Estimated by a model fitted to DFT

As on Si's site next to Lu on Si's site in α-quartz SiO2 (space group P3221) was studied in ML-predicted HSE06, where its binding energy (positive = bound) for As_Si^{-1} + Lu_Si^{-1} ⇌ (As_Si–Lu_Si)^{-2} equals -0.34 eV. Within ML-estimated HSE06, a pair made of the Li interstitial and a substitutional Ca impurity at the Si site (Li_i–Ca_Si) in beta-silicon nitride is found to have a binding energy (positive = bound) for Ca_Si^{0} + Li_i^{+1} ⇌ (Ca_Si–Li_i)^{+1} of 0.79 eV. A pair made of a substitutional Se impurity at the O site and a substitutional Ba impurity at the Hf site (Se_O–Ba_Hf) in m-hafnium dioxide was studied in surrogate HSE06, where its binding energy (positive = bound) for Ba_Hf^{-2} + Se_O^{+2} ⇌ (Ba_Hf–Se_O)^{0} equals 2.14 eV. A pair made of a substitutional Ca impurity at the Zn site and a substitutional Ba impurity at the Zn site (Ca_Zn–Ba_Zn) in sphalerite zinc(II) selenide was studied in ML-predicted HSE06, where its binding energy (positive = bound) for Fermi level at the conduction band minimum equals -0.01 eV.